Estimated by a model fitted to DFT

[estimated r2SCAN+rVV10] I4/mmm HfH2(101) on Pm-3m TmTl(110): work of separation = 1.94 J/m²
[estimated r2SCAN+rVV10] P4/nmm ZrS(001) on P-3m1 ZrTe2(0001): work of separation = 0.6 J/m²
[estimated r2SCAN+rVV10] P6_3/mmc TaS2 (0001)/P4/mmm MnGa (001) junction: work of separation = 2.4 J/m²
[estimated r2SCAN+rVV10] P6_3/mmc Ti3SiC2 (10-12)/P-3m1 MgCl2 (0001) junction (remark: this method failed a lab check: work of separation): work of separation = 0.35 J/m²
[estimated r2SCAN+rVV10] Fm-3m Ag (100)/P4/nmm NdOCl (001) junction (remark: this method failed a lab check: work of separation): work of separation = 0.45 J/m²
[estimated r2SCAN+rVV10] Fm-3m Ag (100)/Pnma IrGe (011) junction: work of separation = 2.04 J/m²
[estimated r2SCAN+rVV10] Fm-3m Pd(111) on P63mc CdSe(10-10) (remark: this method failed a lab check: work of separation): work of separation = 1.61 J/m²
[estimated r2SCAN+rVV10] Ga(010) on PtCoO2(01−12) (delafossite structure) (remark: this method has passed no lab check, and failed one on pairs that react): work of separation = 2.26 J/m²
[estimated r2SCAN+rVV10] I-42d CaGeN2 (100)/P2/c ZnWO4 (110) junction: work of separation = 2.95 J/m²
[estimated r2SCAN+rVV10] P6_3/mmc Nb2AlC (0001)/I4/mmm Pt2Si (112) junction: work of separation = 4.61 J/m²
[estimated r2SCAN+rVV10] Pm-3n Cr3Si (100)/P4/mmm MnAl (001) junction: work of separation = 5 J/m²
[estimated r2SCAN+rVV10] P2/c ZnWO4 (110)/P-3m1 BaMg2P2 (0001) junction: work of separation = 1.22 J/m²
[estimated r2SCAN+rVV10] P63/mmc Dy(10-10) on P-6m2 WN(0001): work of separation = 4.97 J/m²
[estimated r2SCAN+rVV10] Ibam Ti6Ge5 (010)/Fd-3m HfW2 (110) junction: work of separation = 4.97 J/m²
[estimated r2SCAN+rVV10] Pnma Ir2Si (100)/Pnma MoO3 (100) junction (remark: this method failed a lab check: work of separation): work of separation = 1.46 J/m²
[estimated r2SCAN+rVV10] Hf(0001) on TaN-ended Ta2N(10−11) (ε-Fe2N structure) (remark: this method has passed no lab check, and failed one on pairs that react): work of separation = 3.83 J/m²
[estimated r2SCAN+rVV10] P6_3/mmc Lu (0001)/P3_121 IrGe4 (0001) junction: work of separation = 3.7 J/m²
[estimated r2SCAN+rVV10] Pm-3m HoHg (110)/I-4 Ni3P (110) junction: work of separation = 2.69 J/m²
[estimated r2SCAN+rVV10] Fm-3m TbAs(100) on P-3m1 CaMg2As2(10-11) (remark: this method failed a lab check: work of separation): work of separation = 0.75 J/m²
[estimated r2SCAN+rVV10] Pt (111)/Al-terminated 211 MAX-type V2AlC (0001) interface (remark: this method has passed no lab check, and failed one on pairs that react): work of separation = 5.12 J/m²
[estimated r2SCAN+rVV10] Fm-3m K2Pt (111)/Pa-3 RuTe2 (111) junction: work of separation = 1.1 J/m²
[estimated r2SCAN+rVV10] Fd-3m YNi2 (100)/Im-3m Fe (100) junction: work of separation = 3.43 J/m²
[estimated r2SCAN+rVV10] P6_3/mcm Zr5Al3C (10-10)/Pmc2_1 AlInN2 (010) [wurtzite (10-10)] junction (remark: this method failed a lab check: work of separation): work of separation = 2.48 J/m²
[estimated r2SCAN+rVV10] Cmcm Pd3Te2 (110)/P6_3/mmc Pt2Si3 (0001) junction: work of separation = 2.25 J/m²